| Formula | Symmetry | Method | Reflectance at the local minimum of the reflection spectrum [%] |
|---|---|---|---|
| hexagonal Mo$_{2}$Si | P-62m, #189 | ML-r2SCAN meta-GGA | 51.7 |
| tetragonal La$_{2}$Sm$_{5}$Si$_{2}$Rh$_{5}$ | P4/mbm, #127 | ML-r2SCAN meta-GGA | 49.5 |
| Sc5Ir6Sn | Immm | ML-r2SCAN meta-GGA | 34.7 |
| cubic HfPdLaZn | F-43m, #216 | ML-r2SCAN meta-GGA | 38.6 |
| trigonal Y6ZnTePd8 | P-31m, no. 162 | ML-r2SCAN meta-GGA | 34.1 |
| TiRh4Sc | F-43m | ML-r2SCAN meta-GGA | 63.8 |
| tetragonal La$_{2}$In$_{4}$AuPt$_{3}$ | P-4m2, #115 | ML-r2SCAN meta-GGA | 38.2 |
| monoclinic Y$_{6}$PtP$_{2}$Se$_{3}$ | C2/m, #12 | ML-r2SCAN meta-GGA | 17.9 |
| ScZrZn2Ga2 | P-3m1 | ML-r2SCAN meta-GGA | 42.6 |
| rhombohedral Sr$_{3}$YPt$_{8}$ | R3m, #160 | ML-r2SCAN meta-GGA | 47.3 |
| tetragonal LiMnPt | P4/mmm, #123 | ML-r2SCAN meta-GGA | 48.3 |
| ScCo2C | P6222 | ML-r2SCAN meta-GGA | 46.5 |